Estimated by a model fitted to DFT

P2/c YTaO4(001) on P63/mmc LiO(11-20) was studied in ML-r2SCAN+rVV10, where its ideal work of separation (W_sep) equals 1.45 J m⁻². TiAl(101) on Y-ended YB2(11−21) (aluminium diboride structure) was studied in ML-r2SCAN+rVV10 (remark: this method has passed no lab check, and failed one on pairs that react), where its separation work equals 1.92 J m⁻². SrS(100) deposited on Ag2SO4(001) was studied in ML-r2SCAN+rVV10, where its ideal work of separation (W_sep) equals 0.77 J m⁻². Within ML-r2SCAN+rVV10, Cu3Au(100) deposited on CuSbS2(001) (remark: this method failed a lab check: work of separation) is found to have an ideal work of separation (W_sep) of 1.45 J m⁻². Within ML-r2SCAN+rVV10, CoAl(110) deposited on CuSe2(101) is found to have an ideal work of separation (W_sep) of 2.03 J m⁻². Ti2AlN(0001) deposited on HgIn(01-12) was studied in ML-r2SCAN+rVV10, where its ideal work of separation (W_sep) equals 3.18 J m⁻². Pm-3m ScAl3(110) on F-43m InP(110) was studied in ML-r2SCAN+rVV10 (remark: this method failed a lab check: work of separation), where its ideal work of separation (W_sep) equals 1.71 J m⁻². Within ML-r2SCAN+rVV10, Na3As(0001) deposited on SrCaSi(100) is found to have an ideal work of separation (W_sep) of 0.98 J m⁻².